Ca$_{3}$MgO$_{4}$ (space group Cm) / ML-r2SCAN meta-GGA / ΔE$_{f}$ -3.0 eV per atom
Y$_{4}$AlInSn$_{6}$ (space group P1) / ML-r²SCAN+rVV10 / ΔE$_{f}$ -0.6 eV per atom
La$_{2}$Rh$_{2}$Au (space group Cmmm) / ML-r2SCAN meta-GGA / ΔE$_{f}$ -0.8 eV per atom
V$_{2}$O$_{5}$ (space group P4$_{2}$/mmc) / ML-r2SCAN meta-GGA / ΔE$_{f}$ -2.4 eV per atom
Ba$_{2}$MnInSn$_{4}$Te$_{10}$ (space group Cmc2$_{1}$) / ML-r²SCAN+rVV10 / ΔE$_{f}$ -0.7 eV per atom
Ca$_{4}$ZrN$_{4}$ (space group P$\bar{1}$) / ML-r²SCANh / ΔE$_{f}$ -1.3 eV per atom
Co$_{2}$CuSn$_{3}$ (space group P$\bar{3}$m1) / ML-r2SCAN meta-GGA / ΔE$_{f}$ 0.1 eV per atom
CoPt5Sb (space group P4/mmm) / ML-r2SCAN meta-GGA / ΔE$_{f}$ -0.2 eV per atom
LaCu$_{3}$Zn (space group I4mm) / ML-r2SCAN meta-GGA / ΔE$_{f}$ -0.2 eV per atom
Li$_{2}$NiF$_{6}$ (space group P4$_{2}$/mnm) / ML-r²SCAN+U / ΔE$_{f}$ -2.4 eV per atom
KRb4Ca2AsF12 (space group P2) / ML-r2SCAN meta-GGA / ΔE$_{f}$ -3.2 eV per atom
Ba2Ca5AlSi8 (space group Amm2) / ML-r2SCAN meta-GGA / ΔE$_{f}$ -0.5 eV per atom
TiIr$_{2}$S$_{4}$ (space group Fd$\bar{3}$m) / ML-r²SCAN+rVV10 / ΔE$_{f}$ -0.8 eV per atom
Zr$_{6}$C$_{3}$Li$_{2}$H$_{4}$ (space group Pmm2) / ML-r2SCAN meta-GGA / ΔE$_{f}$ -0.7 eV per atom
ZrPd$_{5}$Pt$_{2}$ (space group Pbam) / ML-r2SCAN meta-GGA / ΔE$_{f}$ -0.5 eV per atom
Y3GeGa (space group Fmmm) / ML-r2SCAN meta-GGA / ΔE$_{f}$ -0.8 eV per atom
Sc4Mg3Pt (space group P4/mmm) / ML-r2SCAN meta-GGA / ΔE$_{f}$ -0.4 eV per atom
Pd$_{16}$BeBi$_{7}$ (space group P$\bar{1}$) / ML-r2SCAN meta-GGA / ΔE$_{f}$ -0.2 eV per atom
Ag$_{2}$PdO$_{3}$ (space group R32) / ML-r2SCAN meta-GGA / ΔE$_{f}$ -0.3 eV per atom
NaRuO$_{3}$ (space group R$\bar{3}$c) / ML-r2SCAN meta-GGA / ΔE$_{f}$ -1.4 eV per atom
Mg2Zr7TiSn (space group I-43m) / ML-r2SCAN meta-GGA / ΔE$_{f}$ -0.1 eV per atom
MnCoSb (space group Fm$\bar{3}$m) / ML-r2SCAN meta-GGA / ΔE$_{f}$ -0.2 eV per atom
Ba$_{3}$Ra$_{3}$Ta$_{4}$S$_{18}$ (space group P2$_{1}$/c) / ML-r²SCAN+rVV10 / ΔE$_{f}$ -1.7 eV per atom
Cr2Ti3GeO11 (space group P-1) / ML-r²SCAN+U / ΔE$_{f}$ -2.8 eV per atom
Zr$_{2}$Ti$_{3}$Si$_{4}$ (space group Pnma) / ML-r2SCAN meta-GGA / ΔE$_{f}$ -0.9 eV per atom
Cs$_{2}$AgLuF$_{6}$ (space group I4/m) / ML-r2SCAN meta-GGA / ΔE$_{f}$ -3.2 eV per atom
BaEuZn$_{2}$O$_{2}$Se$_{2}$ (space group P3m1) / ML-r2SCAN meta-GGA / ΔE$_{f}$ -2.0 eV per atom
HfMnPt$_{6}$ (space group P4/mmm) / ML-r2SCAN meta-GGA / ΔE$_{f}$ -0.8 eV per atom
InCu$_{2}$Zr$_{2}$ (space group P$\bar{3}$m1) / ML-r²SCAN+rVV10 / ΔE$_{f}$ -0.3 eV per atom
RaAg$_{2}$NiF$_{6}$ (space group P2$_{1}$/c) / ML-r²SCAN+U / ΔE$_{f}$ -2.4 eV per atom
Ge$_{3}$SiTe$_{6}$ (space group R3) / ML-r²SCAN+rVV10 / ΔE$_{f}$ 0.0 eV per atom
TiW$_{2}$O$_{8}$ (space group P2$_{1}$3) / ML-HSE06 hybrid DFT / ΔE$_{f}$ -2.4 eV per atom